Properties predicted by machine learning for materials that may not exist:

Formula & Symmetry & System & Theory & Remark & Result \\
\hline
cesium barium hafnium nitride (CsBaHf6N9) & P312, trigonal & temperature: 300 & ML-r2SCAN & - & mean lattice thermal conductivity with one isotope of each element at 300 K by the Boltzmann equation in r2SCAN 6.7 W/(m K) \\
hafnium cobalt iridium antimonide (Hf2CoIrSb2) & I-42d, tetragonal & - & ML-r2SCAN & - & shear modulus 84 GPa \\
tetragonal SrMoO4(001)/rhombohedral GeSb2Te4(0001) interface & - & - & ML-r2SCAN+rVV10 with HSE06 band edges & - & valence offset (film less substrate) -3.53 eV \\
β-Ga2O3/β-Al1.25Ga0.75O3 heterostructure on β-Al0.75Ga1.25O3(−201) & - & - & an ML model of a dielectric-dependent hybrid + SOC & this method failed a lab check & hole barrier from the first layer into the second 0.32 eV \\
intermetallic LaPtSc2 & Cmcm, orthorhombic & neutral scandium vacancy, under scandium-rich conditions & ML-r2SCAN & - & defect formation energy 1.83 eV \\
intermetallic Zr6Cu5Ga & P1, triclinic & - & ML-r2SCAN & - & energy of formation -0.19 eV per atom \\
titanium vanadium carbide (Ti2VC2) & C2/m, monoclinic & single Ti ↔ C site swap, charge: 0 & ML-r2SCAN & - & energy to exchange two nearby atoms 7.94 eV \\
Sn(100) on a TiAl-terminated Ti3AlC(111) substrate & - & - & ML-r2SCAN+rVV10 & this method failed a lab check & work of separation 2.80 J/m² \\
C8Fe4GaTaTc4Zr6(101) & P4mm, tetragonal & - & ML-r2SCAN & - & surface energy 2.27 J/m² \\
Cs2Ce2PuCd3Se3S6 & C2/m & at 300 K & ML-r2SCAN+rVV10 & - & isotopically pure lattice thermal conductivity 1.17 W/(m K) \\
triclinic CaO5Si2 & - & calcium diffusion via vacancies, ion charge: 2, path: the easiest & ML-HSE06 on a learned potential's paths & - & migration barrier 3.18 eV \\
Si4TiZn3 & Pmma, orthorhombic & - & ML-r2SCAN & - & bulk modulus 108 GPa \\